Surrogate-model predictions (not calculations)

Task: estimate the ML model of an optimally tuned hybrid with spin-orbit coupling result for Fr2CaH4 [I4/mmm].
Answer: predicted band gap Eg 4.96 eV

Task: estimate the ML-HSE06 result for CuGaZn5Mg5S12 [C2/m, No. 12].
Answer: predicted band gap Eg 1.80 eV

Q: What does ML-HSE06 give for Co4Ti3GeF24 [P1, No. 1]?
A: The predicted band gap Eg is 3.78 eV.

Task: estimate the ML-HSE06 result for HfKRb2TeBrF4 [I4mm, No. 107].
Answer: predicted band gap Eg 4.18 eV

Task: estimate the ML-HSE06 result for Li3NBr [R3m, No. 160].
Answer: predicted band gap Eg 2.10 eV

Q: What does ML-HSE06 give for B4MnS7 [P-3m1, No. 164]?
A: The predicted band gap Eg is 2.28 eV.

Q: What does ML-HSE06 give for Cu2Al6AsPN10 [P4/nmm, No. 129]?
A: The predicted band gap Eg is 1.70 eV.

Q: What does ML-DD-RSH-CAM with spin-orbit coupling give for Be2TaN3 [Cmc21]?
A: The predicted band gap Eg is 4.03 eV.

Q: What does ML-HSE06 give for Cu3Ta7O19 (copper tantalum oxide) [P63/m, No. 176]?
A: The predicted band gap Eg is 2.51 eV.

Task: estimate the ML-HSE06 result for Ho(C2Cs4)F·4H2O [C2/c] (remark: 4f levels left out).
Answer: predicted band gap Eg 5.50 eV

Task: estimate the ML-HSE06 result for Cs3I2F [P-3m1, No. 164].
Answer: predicted band gap Eg 4.98 eV

Q: What does ML-HSE06 give for Te2Pd2SOF4 [P-1]?
A: The predicted band gap Eg is 1.59 eV.

Task: estimate the ML-HSE06 result for LaMoO2 (lanthanum molybdenum oxide) [I-42m, No. 121].
Answer: predicted band gap Eg 0.00 eV

Q: What does ML-HSEsol give for Be7Ag16SrGe8Te32 [P-4, No. 81]?
A: The predicted band gap Eg is 0.94 eV.

Q: What does ML-HSE06 give for AuIn3Se5 [P-1]?
A: The predicted band gap Eg is 0.95 eV.

Q: What does ML-HSE06 give for K2SeCl2F4 [I4/mmm, No. 139]?
A: The predicted band gap Eg is 4.05 eV.

Q: What does ML-HSE06 give for Rb3KMg2F9 [P-3m1]?
A: The predicted band gap Eg is 0.00 eV.

Task: estimate the ML-HSE06 result for Sr24VFe7O48 (strontium vanadium iron oxide) [P-1, No. 2].
Answer: predicted band gap Eg 0.12 eV

Task: estimate the ML-PBE0 result for Cu6Er3Ca4P15O52 [Pnma, No. 62] (remark: 4f levels left out).
Answer: predicted band gap Eg 4.28 eV

Task: estimate the ML-HSE06 result for Sc2Pt2O7 [Pna21].
Answer: predicted band gap Eg 3.22 eV

Q: What does ML-HSE06 give for La2SnO5 [Pnma]?
A: The predicted band gap Eg is 4.41 eV.

Q: What does ML-HSE06 give for C12H8CuN2O4 [Cc, No. 9]?
A: The predicted band gap Eg is 3.59 eV.

Q: What does ML-DD-RSH-CAM with spin-orbit coupling give for YNi3Al4O12 (yttrium nickel aluminum oxide) [Im-3, No. 204]?
A: The predicted band gap Eg is 2.75 eV.

Q: What does ML-DD-RSH-CAM with spin-orbit coupling give for InRhSe3 [Pnma]?
A: The predicted band gap Eg is 1.59 eV.

Q: What does ML-HSE06 give for La2YIn3Te6 [C2/m]?
A: The predicted band gap Eg is 0.49 eV.

Task: estimate the ML-HSE06 result for K3BrF2 [Immm].
Answer: predicted band gap Eg 6.19 eV

Q: What does ML-HSE06 give for Ca2WO5 [P1]?
A: The predicted band gap Eg is 4.43 eV.

Q: What does ML-HSE06 give for Ca2Eu3Co10P10 (calcium europium cobalt phosphide) [I4/mmm, No. 139]?
A: The predicted band gap Eg is 0.00 eV.

Task: estimate the ML-HSE06 result for Hg3Ag6Ga2In2Ge3Te18 [Pc, No. 7].
Answer: predicted band gap Eg 0.96 eV

Task: estimate the ML-HSE06 result for AlBaOsH6 (aluminum barium osmium hydride) [F-43m, No. 216].
Answer: predicted band gap Eg 0.43 eV

Task: estimate the ML-HSE06 result for MnLiRbSi3S8 [I-4m2, No. 119].
Answer: predicted band gap Eg 3.82 eV

Q: What does an ML model of an optimally tuned hybrid with spin-orbit coupling give for W2HgSe2S2 [R-3m, No. 166]?
A: The predicted band gap Eg is 0.98 eV.